These calculated values have been blurred a little, so none is exact.

Note on Ta migration by the interstitial mechanism in ZnTe (F-43m, zinc-blende, charge +1, unpaired electrons: 2) (remark: The search reached its limit of time before it had tried every likely hop, so a lower path is likelier than usual): 3D migration energy barrier E_m with approximate HSE06 is about 1.05 eV.
In the case of K3OI (110) (Pm-3m) deposited on Ba2ZnSb2 (010) (Ibam), the valence band offset ΔE_v (positive if lower in Ba2ZnSb2) from approximate r²SCAN+rVV10 with HSE06 band edges is -1.0 eV.
Our approximate HSE06 estimate of the migration energy for two-dimensional diffusion in the (1 0 0) plane for interstitial La diffusion in orthorhombic YF3 (charge state +3) (remark: In r2SCAN a form with the displaced host atom further from the guest, or the host further rearranged, lies up to 0.4 eV below the lowest compact form) is about 1.7 eV.
Approximate HSE06 puts the metastable (+/0) donor level below the conduction band for the point defect O_{N} in beta-Si3N4 (P63/m, #176) at 1.3 eV.
Approximate r²SCAN puts the energy of the lowest-lying structure found with net charge 0 and pair distance 3.85 Å, referenced to the closest pair for In on Si's site next to P on Si's site in diamond cubic Si (Fd-3m) at about 0.50 eV.
Property: binding energy for Cd_{In}⁻ + Cd_{In}⁻ → (Cd_{In}–Cd_{In})²⁻ (> 0 is attractive); system: Cd on In's site next to Cd on In's site in zinc-blende InP (F-43m); approximate r²SCAN value: about -0.48 eV.
Modelling BaMoO4 (101) (I41/a) deposited on LuTaO4 (010) (P2/c) with approximate r²SCAN+rVV10 with HSE06 band edges, one finds that the conduction band offset ΔE_c (positive if lower in LuTaO4) is about -0.98 eV.
[approximate HSE06 + spin-orbit coupling] The conduction band offset ΔE_c (positive if lower in InAs0.875P0.125) for InAs0.875P0.125/InP on AlAs0.4375Sb0.5625(001) is about 0.42 eV.
[approximate r²SCAN] The (3-/4-) transition level above the valence band for the C_{Al}–Ca_{Al} center in sapphire (Al2O3) (remark: C_Al–Ca_Al(-4) has rearranged away from the named sites; the host may rearrange around C_Al–Ca_Al(-4); C_Al–Ca_Al(-4) may not be converged) is about 6.51 eV.
This section concerns the O_{N}–Ti_{Al} center in AlN, whose energy of the lowest-lying structure found with net charge +2 and pair distance 4.37 Å, referenced to the closest pair in approximate r²SCAN is -0.58 eV.
At the approximate r²SCAN (VASP, unrelaxed, k points: 4) level, the segregation energy relative to the bulk for sample 3 of the Si0.5Ge0.5/amorphous Ni0.50(Si,Ge)0.50 junction with P in place of Si at site 1 of plane 4 (coordination shell: 4 Si) is about -0.41 eV.
